SrCa4Pd2 in P4_2/mnm, No. 136; ML-r2SCAN; estimated band gap: 0.00 eV
CuAlS2 (copper aluminum disulfide) in Pnma, No. 62, neutral S vacancy (V(S)), S-rich; ML-r2SCAN+rVV10; formation energy: 3.37 eV
C2/c Y2MoO6(100) on I-42d CuInSe2(101); ML-r2SCAN+rVV10 with HSE06 band edges; valence offset (film less substrate): -2.05 eV
amorphous Nb0.9Zr0.1O2.45 on GaN; ML-r2SCAN with hybrid band edges (remark: a learned potential made the glass; this method failed a lab check); electron barrier: 0.80 eV
CsMnF3 (cesium manganese fluoride) in R-3m, No. 166; ML-r2SCAN+U; formation energy: -3.03 eV/atom
AlGaSb (Al fraction 0.6875)/Cd0.6875Mg0.3125Se0.125Te0.875 grown on Al0.6875Ga0.3125Sb(001); ML-HSE06 with spin–orbit coupling (remark: this method failed a lab check); hole barrier from the first layer into the second: 0.64 eV
CoSi2 in contact with BAs(110); ML-r2SCAN; interface energy: 1.67 J/m²
LaCu3(11-1) in P2_1/m, No. 11; ML-r2SCAN+rVV10; surface energy: 1.24 J/m2
ordered Ga0.5Al0.5As in Pmc2_1, No. 26, As-on-Al antisite (As(Al)); ML-r2SCAN with HSE06 band edges (remark: further charges may be stable); transition level above valence band (+1/0): 0.89 eV
GaAs0.3125P0.6875/Al0.125Ga0.875P on GaP(110); ML-HSE06 with spin–orbit coupling (remark: this method failed a lab check); electron barrier from the first layer into the second: 0.01 eV
Na3BN2 in P21/c, (010) surface; ML-r2SCAN; surface energy: 0.61 J/m2
C15H18INO(10-1) in P-1, No. 2, from the bulk band edges; ML-HSE06; ionization potential: 5.61 eV
amorphous Ca58Si42 oxide; ML-r2SCAN+rVV10 (remark: a learned potential made the glass); density: 2.88 g/cm³
BaSb2 in P-3m1; ML-r2SCAN (remark: without LO-TO splitting); highest zone-center phonon: 149 cm-1
ScW2Mo in P3m1, No. 156; ML-r2SCAN; plasma frequency: 4.58 eV
PdCrTe4 in C2/m, No. 12; ML-r2SCAN, quasi-harmonic to first order; mean linear thermal expansion at 300 K by r2SCAN: 13.6 10⁻⁶/K